Learned estimates of DFT results for materials that may not exist.

We ran ML-r²SCAN on Rb2MgAlGe2 (space group Pccm, orthorhombic) and found that its plasma energy ħω_p is 2.4 eV.